Compound, Symmetry, Theory, Shear modulus [GPa]
InSiSe3, R-3, ML-r2SCAN+rVV10, 18.2
Y₇SiS₅, "Cmcm, no. 63", ML-r2SCAN meta-GGA, 46.7
Zr2RuO2N, Amm2, ML-r2SCAN meta-GGA, 102
La3AgPd2O9, C2/m, ML-r2SCAN meta-GGA, 43.6
BaSbO2I, C2/m, ML-r2SCAN+rVV10, 18.7
Rb₂CeW₃O₁₂, "R3̄m, no. 166", ML-r2SCAN meta-GGA, 65
Sn3Cr2Ge3O12, Ia-3d, ML-r2SCAN+U, 66
Y₃I, "I4̄2m, no. 121", ML-r2SCAN+rVV10, 25.3
ScGaSiTe₃S, "P3₁, no. 144", ML-r2SCAN+D4, 14.0
Rb₁₂NpO₇, "R3̄, no. 148", ML-r2SCAN+rVV10, 4.67
Cr₅Co₈In₃, "R3̄m, no. 166", ML-r2SCAN meta-GGA, 84
Be5Ir6, P-3m1, ML-r2SCAN meta-GGA, 138